Estimates, from a fitted model

Columns: ML-estimated lattice constant a [Å]; ML-estimated bulk modulus [GPa]; ML-estimated room-temperature thermal conductivity [W/(m K)]; ML-estimated enthalpy of formation [eV/atom]
YbGa9Co2 (P6/mmm) 7.21, 93, 27.2, -0.36
Gd2Sn6Si4Ni (R-3m) 5.320, 73, 13.7, -0.38
Pb7YF6 (P-6) 7.65, 51, 11.9, -1.76
Zn3Si3P2SO14 (P321) 9.93, 87, 2.19, -2.52
Sr3Li12Si4 (I-43d) 8.94, 29.9, 1.26, -0.31
Y2ZnSe4 (Fd-3m) 11.52, 63, 2.12, -1.75
Fe2Co3S2 (R-3m) 7.43, 134, 3.15, -0.34
Al2AgSe3Br (Fd-3m) 8.58, 31.7, 0.65, -0.95
Y5Ti3N8 (R-3m) 3.544, 198, 18.5, -1.90
Re0.3W0.7B2 (P6_3/mmc) 3.066, 350, 45.7, -0.38
Sr2MgInO6 (I4/m) 6.52, 117, 2.58, -2.45
Lu2SnN (P6_3/mmc) 3.625, 113, 23.3, -1.36
TiVInC (P-3m1) 3.084, 158, 26.0, -0.57
YbGe2Ir2 (I4/mmm) 4.068, 158, 17.8, -0.74
AgCo2YSe4 (I-42m) 6.37, 65, 1.13, -0.79
PrSbSe (P4/nmm) 4.226, 68, 9.2, -1.57